Estimates for ideal, clean interfaces

ML-estimated r²SCAN+rVV10 predicts that a perovskite Ti$_3$AlC (111)/fcc Al (110) stack has a W$_{sep}$ of 3.04 J m-2. ML-estimated r²SCAN+rVV10 gives Pm-3m LaCd(110) on I4/mcm TlInSe2(110) (remark: this method failed a lab check: work of separation) a W$_{sep}$ of 1.86 J m-2.